{"formula": "Ag3Ca4Sb", "sg": "#139", "xc": "ML-r2SCAN", "DOS at the Fermi level (SOC included) [per eV per atom]": 0.404}
{"formula": "HfMg6Se8", "sg": "#225", "case": "temperature: 300 K", "xc": "ML-r2SCAN", "lattice thermal conductivity at a crystallite size of 100 nm [W/m·K]": 1.84}
{"formula": "PtV2O7", "sg": "P21/c", "xc": "ML-r2SCAN", "vibrational free energy F_vib at T = 600 K [meV atom⁻¹]": -28}
{"formula": "C2/c Li3TaO4(001) on P31c Si3N4(10-10)", "xc": "ML-r²SCAN+rVV10 with HSE06 band edges", "conduction band discontinuity ΔEc (positive if higher in Li3TaO4) [eV]": -2.06}
{"formula": "Ag5Sn7Sr", "sg": "#44", "xc": "ML-r2SCAN", "largest principal plasma frequency [eV]": 4.50}
{"formula": "CoMg5Ni10Rh2Sc6", "sg": "#35", "xc": "ML-r2SCAN", "resistivity scaling figure of merit ρλ for the best axis [×10⁻¹⁶ Ω m²]": 17.0}
{"formula": "BaInNi", "sg": "#11", "xc": "ML-r²SCAN+rVV10", "Fermi-surface rms average of vF [×10⁵ m/s]": 3.64}
{"formula": "CuO5Si2", "sg": "#62", "xc": "ML-r²SCAN+U", "density of states effective mass of holes [m0]": 13.9}
{"formula": "Ta5Cr2GeSe15", "sg": "C2/m", "xc": "ML-r²SCAN+rVV10", "E_coh per atom [eV/atom]": 4.91}
{"formula": "FNbO3Zn", "sg": "#2", "xc": "ML-r2SCAN", "vibrational free energy F_vib at T = 50 K [meV atom⁻¹]": 63.4}
{"formula": "amorphous C0.74Si0.23N0.03 (2.865 g/cm3)", "xc": "ML-r²SCAN+rVV10", "remark": "a learned potential made the glass; the potential biases the coordination", "average number of nearest neighbors per atom": 3.6}
{"formula": "La5O8Ti", "sg": "#8", "xc": "ML-r²SCAN+U", "elastic modulus (E) [GPa]": 129}